compound, symmetry, case, theory, remark, result
Mg₂Ge₃O₈, "C2/m, monoclinic", Li_Mg, ML-DD-RSH-CAM, further charges may be stable, acceptor level (0/1-) above Ev 2.52 eV
SnAgSr₂ (311) surface, "Fm3̄m, cubic", -, ML-r2SCAN meta-GGA, -, specific surface energy 0.58 J/m^2
Ti₃Pd deposited on amorphous HfSiO₄, -, -, ML-r2SCAN meta-GGA, a learned potential made the glass; this method failed a lab check, effective work function 3.98 eV
Al₂SiO₅(101) (andalusite type)/CuPd(110) interface, -, -, ML-r2SCAN+rVV10 with HSE06 band edges, -, n-type SBH 3.18 eV
AgGaTe2, P1, -, ML-r2SCAN meta-GGA, -, bulk modulus 42.5 GPa
"P-3m1 CaMg2Sb2(0001) on P4/nmm SrTiN2(001), fit 2", -, -, ML-r2SCAN+rVV10, this method failed a lab check, interface separation energy 0.97 J/m^2
CrMn3, P-421m, -, ML-r2SCAN meta-GGA, -, modulus of elasticity in shear 61 GPa
Gd₆Ca₄Sr₂O₁₅, "Pmm2, orthorhombic", -, ML-PBEsol+U, -, total (electronic + ionic) dielectric constant 22.7
Nb2Ga2V3Ta5B8C4, Amm2, -, ML-DFT (PBEsol), -, bulk modulus 272 GPa
CdNpF6, Fm-3m, (110) surface, ML-r2SCAN+U, -, specific surface energy 0.46 J/m^2
"cubic MgSe(100) on rhombohedral Al₂O₃(011̄2), coincidence cell 2", -, -, ML-r2SCAN+rVV10 with HSE06 band edges, -, valence band offset ΔEv (positive if lower in the substrate) 3.10 eV
amorphous Si52Ti48 oxide, -, -, ML-r2SCAN meta-GGA, a learned potential made the glass, estimated band gap (tail states included) 3.21 eV